BaMgHf2O6 (I-42m) / ML-r2SCAN shifted to the HSE06 gap / optical birefringence (λ → ∞) 0.0222
C₈H₁₈N₂GaS₂ (Pc) / ML-r2SCAN+rVV10 shifted to the HSE06 gap / optical birefringence (λ → ∞) 0.057
calcium stannate (CaSnO₃) (P4mm) / ML-r2SCAN shifted to the HSE06 gap / optical birefringence (λ → ∞) 0.0207
Cs₂₀CuAg₃Se₃₂ (P1̄) / ML-r2SCAN+rVV10 shifted to the HSE06 gap / optical birefringence (λ → ∞) 0.37
Li₉Ti₁₂Nb₃In₃O₄₁ (Pna2₁) / ML-r2SCAN shifted to the HSE06 gap / optical birefringence (λ → ∞) 0.112
K₃NdSb₂O₆ (P3̄m1) / ML-r2SCAN shifted to the HSE06 gap / optical birefringence (λ → ∞) 0.076
Ce₄Al₂₀Sb₆O₄₅ (Pbam) / ML-r2SCAN shifted to the HSE06 gap / optical birefringence (λ → ∞) 0.034
ScCrF₅ (P2₁/m) / ML-r2SCAN+U shifted to the HSE06 gap / optical birefringence (λ → ∞) 0.032
K₂RbY₃SnS₈ (R3̄m) / ML-r2SCAN+rVV10 shifted to the HSE06 gap / optical birefringence (λ → ∞) 0.125
KScGeSe3 (P21/m) / ML-r2SCAN+rVV10 shifted to the HSE06 gap / optical birefringence (λ → ∞) 0.63
C12H10FNO (P-1) / ML-r2SCAN+rVV10 shifted to the HSE06 gap / optical birefringence (λ → ∞) 0.43
C₁₇H₁₃IO₂ (P2₁) / ML-r2SCAN+rVV10 shifted to the HSE06 gap / optical birefringence (λ → ∞) 0.27
K₇BaH₄PbBr₇ (R3) / ML-r2SCAN+rVV10 shifted to the HSE06 gap / optical birefringence (λ → ∞) 0.0125
Rb₂MgPaSe₄ (P2/m) / ML-r2SCAN+rVV10 shifted to the HSE06 gap / optical birefringence (λ → ∞) 0.127
Rb₃AgTe₂ (P2₁/c) / ML-r2SCAN+rVV10 shifted to the HSE06 gap / optical birefringence (λ → ∞) 0.175
C₁₂H₁₁FeNO₅S (P1̄) / ML-r2SCAN+rVV10 shifted to the HSE06 gap / optical birefringence (λ → ∞) 0.189